Calculated results with some random noise added

S on C's site next to interstitial H in 4H-SiC [P63mc] was studied in approximate HSE06 (remark: S_C–H_i(+3) is lower with its parts further apart), where its (+3/+1) CTL above the VBM equals 0.01 eV.

Within approximate HSE06, the Te_Si defect in c-silicon is found to have a (+1/0) CTL above the VBM of 1.23 eV.